## tetragonal NpK2O4 (space group I4/mmm)
ML-r2SCAN results
shear modulus: 32.1 GPa

## crystalline MoRuN2 on amorphous HfO2 with 7 O/nm² between them
ML-r2SCAN results
remark: a learned potential made the glass
unrelaxed work of separation: 3.29 J/m²

## tetragonal CuCdO2 (space group P-4m2)
ML-HSE06 results
estimated band gap: 1.58 eV

## tetragonal Si13H14Br2Ru2Pb(001) (space group P-42m), from the bulk band edges
ML-HSE06 results
ionization energy: 5.96 eV

## a-Ba–Ni–Mo–B (46 at.% Ba, 16 at.% Ni, 5 at.% Mo and 33 at.% B)
ML-r2SCAN results
remark: a learned potential made the glass
density: 4.63 g/cm³

## a-Nb2O3 on InGaAs2
ML-r²SCAN with hybrid band edges, after melting in r²SCAN results
remark: this method failed a lab check
electron barrier: 1.35 eV

## tetragonal Ga3RhTiSi (space group I4mm)
ML-r2SCAN results
bulk modulus: 136 GPa

## monolayer platinum diselenide in contact with tantalum diselenide
ML-r²SCAN+rVV10 results
unrelaxed work of separation: 0.30 J/m²